Estimated by a model fitted to DFT

{"formula": "wurtzite GaN", "case": "C substituting for Ga and Y occupying one Ga site on neighbouring sites", "xc": "ML-predicted HSE06", "complex binding energy with E_F at the conduction band's bottom [eV]": 0.75}
{"formula": "monoclinic HfO2", "sg": "P21/c", "case": "V_Hf vacancy paired with an O atom at an interstitial site", "xc": "ML-HSE06", "remark": "shallow levels aren't counted", "transition level above valence band (-2/-4) [eV]": 2.47}